ML-r²SCAN+rVV10 gives Al(001) on Li2SiO3(100) (lithium metasilicate structure) a spacing of 2.36 Å.

ML-r²SCAN+rVV10 gives the Rh(111)/corundum-type Ga2O3(01−12) interface a spacing of 2.02 Å.